# Values estimated by a neural network for materials that may not exist (not simulated directly)

ML-r²SCAN run on Li3Tl3Cu2In2Se10 (C2), neutral Cu vacancy, Cu-rich finished: formation energy E_f = 1.05 eV
ML-r²SCAN run on Al3Mg (I4/mmm), neutral Al vacancy defect (VAl), Al-rich finished: formation energy E_f = 0.70 eV
ML-r²SCAN run on Ag3In6ZnAl2Te12 (I-42m), neutral In vacancy, In-rich finished: formation energy E_f = -0.27 eV
ML-r2SCAN+rVV10 run on AgTl3Te2 (P2_1/c), neutral Tl vacancy defect (VTl), Tl-rich finished: formation energy E_f = 0.95 eV
ML-r²SCAN run on NiCr2Sc12N9 (Pm), neutral N vacancy defect (VN), N-rich finished: formation energy E_f = 3.94 eV
ML-r²SCAN run on VRh2Ir (Amm2), neutral V vacancy, V-rich finished: formation energy E_f = 3.46 eV
ML-r2SCAN+U run on Co2ScNaO6 (P4/mmm), neutral Sc vacancy defect (VSc), Sc-rich finished: formation energy E_f = 12.11 eV
ML-r²SCAN run on ZnBiS (P2_13), neutral Zn vacancy defect (VZn), Zn-rich finished: formation energy E_f = 0.57 eV
ML-r²SCAN run on ZrZnN2 (Pmmn), neutral Zn vacancy defect (VZn), Zn-rich finished: formation energy E_f = 2.61 eV
ML-r²SCAN run on AuRhEr (Pnma), neutral Rh vacancy defect (VRh), Rh-rich finished: formation energy E_f = 0.93 eV
ML-r²SCAN run on RuLa2Ba4AsO12 (C2/m), neutral La vacancy defect (VLa), La-rich finished: formation energy E_f = 9.86 eV
ML-r²SCAN run on MoBi6O12 (R-3), neutral Bi vacancy defect (VBi), Bi-rich finished: formation energy E_f = 4.83 eV
ML-r²SCAN run on MnRh5Mg2B2 (P4/mbm), neutral Rh vacancy defect (VRh), Rh-rich finished: formation energy E_f = 2.24 eV
ML-r²SCAN run on CaSiO3 (R3c), neutral O vacancy defect (VO), O-rich finished: formation energy E_f = 6.29 eV
ML-r²SCAN run on Cu4C2InAs (P-6m2), neutral In vacancy defect (VIn), In-rich finished: formation energy E_f = 0.77 eV
ML-r²SCAN run on PdRhCr4 (F-43m), neutral Pd vacancy defect (VPd), Pd-rich finished: formation energy E_f = 2.49 eV
ML-r²SCAN run on Rh4CdCoS8 (F-43m), neutral S vacancy defect (VS), S-rich finished: formation energy E_f = 2.80 eV
ML-r²SCAN run on VCu3Te2Se2 (Cmm2), neutral Te vacancy defect (Va_Te), Te-rich finished: formation energy E_f = 3.21 eV
ML-r²SCAN run on AlPtMgLa (Cmc2_1), neutral Pt vacancy defect (VPt), Pt-rich finished: formation energy E_f = 3.42 eV
ML-r²SCAN run on ZrBaGeO5 (P-1), neutral Zr vacancy defect (VZr), Zr-rich finished: formation energy E_f = 15.84 eV
ML-r²SCAN run on Ga4HfGe4 (P-6m2), neutral Ga vacancy defect (VGa), Ga-rich finished: formation energy E_f = 0.56 eV
ML-r²SCAN run on CaLi2SiO4 (I-42m), neutral Si vacancy defect (VSi), Si-rich finished: formation energy E_f = 13.82 eV
ML-r2SCAN+rVV10 run on GaZnAgPo3 (Cm), neutral Ag vacancy defect (VAg), Ag-rich finished: formation energy E_f = 0.05 eV
ML-r²SCAN run on Au2KAlSeS3 (P1), neutral Au vacancy, Au-rich finished: formation energy E_f = 1.05 eV